ML-r2SCAN predicts that the (112) surface of Zr5Zn4 (I4/mmm) has a work function Φ of 3.76 eV.

ML-r2SCAN gives the (011) face of MnFe6Ga6 (Immm) a work function Φ of 4.33 eV.